Estimates for ideal, clean interfaces

surrogate r²SCAN+rVV10 gives a tetragonal WSi₂(101)/orthorhombic CrB(010) junction a work of separation per unit area of 4.38 J m-2. surrogate r²SCAN+rVV10 predicts that a cubic ThN(100)/antifluorite Na₂Te(110) junction (remark: this method failed a lab check: work of separation) has a work of separation per unit area of 0.6 J m-2. surrogate r²SCAN+rVV10 gives P6222 NbSi2(0001) on P-31m Ta2N(10-10) a work of separation per unit area of 3.97 J m-2. surrogate r²SCAN+rVV10 predicts that C2/c GdNbO4(110) on P4bm Ba2TiSi2O8(110) has a work of separation per unit area of 1.94 J m-2. surrogate r²SCAN+rVV10 gives P63/mmc Ru(10-10) on Pm-3m MgPd(111) a work of separation per unit area of 3.5 J m-2. surrogate r²SCAN+rVV10 gives a hexagonal TiSe(10-10)/tetragonal K₂PdCl₄(201) junction (remark: this method failed a lab check: work of separation) a work of separation per unit area of 0.43 J m-2. surrogate r²SCAN+rVV10 predicts that a cubic BaMoO₃(111)/tetragonal TiSb₂(110) junction has a work of separation per unit area of 2.37 J m-2. surrogate r²SCAN+rVV10 gives Al₃Sc(111) on top of orthorhombic perovskite-type YAlO₃(010) (remark: this method failed a lab check: a work of adhesion's change between two substrates) an interface separation energy of 2.13 J m-2. surrogate r²SCAN+rVV10 predicts that a scheelite CaWO₄(001)/tetragonal Cu₂WS₄(001) junction has a work of separation per unit area of 0.39 J m-2. surrogate r²SCAN+rVV10 predicts that Im-3m Mo(110) on I41/amd Sn(101) has a work of separation per unit area of 3 J m-2. surrogate r²SCAN+rVV10 predicts that a bcc Mo(110)/tetragonal Sn(110) junction has a work of separation per unit area of 2.99 J m-2. surrogate r²SCAN+rVV10 gives a hexagonal CuAlO₂(10-10)/cubic PbTiO₃(100) junction a work of separation per unit area of 0.99 J m-2.